Values estimated by a neural network

ML-r2SCAN run on Pd4Hg5Si(0 2 1) slab (Cmmm) finished: work function = 4.44 eV